Machine-learning estimates, not calculations

ML-estimated r²SCAN+rVV10 run on anti-ThCr2Si2-type Gd2BiO2(101)/cubic Ge(111) junction (remark: this method failed a lab check: work of separation) finished: work of separation = 1.28 J m⁻²
ML-estimated r²SCAN+rVV10 run on cubic YPt3(100)/hexagonal Ru2B3(10-11) junction finished: work of separation = 4.36 J m⁻²